These calculated values have been blurred a little, so none is exact

Formula & Case & Method & Remark & E_bind (positive if bound) for Si_In^+ + V_In^- → (Si_In-V_In)^0 [eV] \\
\hline
CuAu-type InGaAs2 & Si_In–V_In complex, compositionally ordered alloy & approximate HSE & v_In can rearrange into a lower defect & 0.36 \\